Formula	Method	Closest atomic contact across the interface [Å]
cubic Al(110) on cubic PbTiO3(110)	ML-r²SCAN+rVV10	1.78
Pm-3m Mg3NF3(100) on P63/mmc MoTe2(0001), fit 2	ML-r²SCAN+rVV10	3.23
orthorhombic CoAsS(100) on cubic Rb2Se(110), lattice match 2	ML-r²SCAN+rVV10	2.44
cubic ScAs(100) on hexagonal GaN(10-10)	ML-r²SCAN+rVV10	2.14
cubic LaSb(100) on hexagonal MoP(10-11)	ML-r²SCAN+rVV10	2.73
cubic KMnF3(100) on cubic Cs2PbCl6(100)	ML-r²SCAN+rVV10	2.59
cubic Rh(111) on orthorhombic ScAlN2(010) [wurtzite (10-10)]	ML-r²SCAN+rVV10	2.10
trigonal Te(10-10) on cubic GaAs(110)	ML-r²SCAN+rVV10	2.70